Neural-network predictions for known or invented materials (not simulated directly).

| formula | method | remark | interface separation energy [J m-2] |
|---|---|---|---|
| Pd (111)/IrSi (011) (MnP structure) | ML-r2SCAN+rVV10 | this method failed a lab check | 3.75 |
| Rh(111) on MgO(110) (rock salt structure) | ML-r2SCAN+rVV10 | this method failed a lab check | 2.13 |
| Ir (111)/TaB (111) (CrB structure) | ML-r2SCAN+rVV10 | this method failed a lab check | 5.37 |
| Pt (001)/InTaO4 (−111) (wolframite structure) | ML-r2SCAN+rVV10 | this method failed a lab check | 1.33 |
| Cd (0001)/NbC (001) (rock salt structure) | ML-r2SCAN+rVV10 | this method failed a lab check | 1.09 |
| Cu (001)/Sc2O3 (110) (bixbyite structure) | ML-r2SCAN+rVV10 | this method failed a lab check | 1.14 |
| Pt(111) on KCl(001) (rock salt structure) | ML-r2SCAN+rVV10 | this method failed a lab check | 0.50 |
| Ga (010)/Ni2B (101) (CuAl2 structure) | ML-r2SCAN+rVV10 | this method failed a lab check | 3.21 |
| Li (110)/RuSi (110) (caesium chloride structure) | ML-r2SCAN+rVV10 | this method failed a lab check | 2.27 |
| Pt (111)/YB6 (111) (calcium hexaboride structure) | ML-r2SCAN+rVV10 | this method failed a lab check | 3.37 |
| Mo (110)/NiGe (210) (MnP structure) | ML-r2SCAN+rVV10 | this method failed a lab check | 3.52 |
| Cd (0001)/Sr-terminated SrZrO3 (010) (orthorhombic perovskite structure) | ML-r2SCAN+rVV10 | this method failed a lab check | 0.66 |
| CuAu (101)/Sb2O3 (100) (valentinite structure) | ML-r2SCAN+rVV10 | this method failed a lab check | 0.47 |
| CuZn (110)/TeO2 (100) (paratellurite structure) | ML-r2SCAN+rVV10 | this method failed a lab check | 0.62 |
| Rh(111) on VN(001) (rock salt structure) | ML-r2SCAN+rVV10 | this method failed a lab check | 2.73 |
| Au (001)/Mg-terminated KMgF3 (001) (cubic perovskite structure) | ML-r2SCAN+rVV10 | this method failed a lab check | 0.50 |